{"compound": "In0.5625Al0.0625Ga0.375As/In0.25Al0.75As0.25Sb0.75 heterojunction (substrate: GaAs(001))", "method": "ML-HSE06+SOC", "remark": "this method failed a lab check", "valence band offset of In0.5625Al0.0625Ga0.375As with respect to In0.25Al0.75As0.25Sb0.75 [eV]": -0.56}
{"compound": "rhombohedral ordered SnSe0.75S0.25", "space_group": "No. 166", "method": "ML-r²SCAN+rVV10", "predicted E_gap [eV]": 0.00}
{"compound": "tetragonal BaRhSi(001) surface", "space_group": "No. 129", "method": "ML-RPBE", "RPBE adsorption energy of CH3 [eV]": 0.72}
{"compound": "Ac2TiP2N6", "space_group": "R-3m", "system": "(10-11) surface, from the bulk band edges", "method": "ML-HSE06 hybrid DFT", "ionisation energy [eV]": 3.92}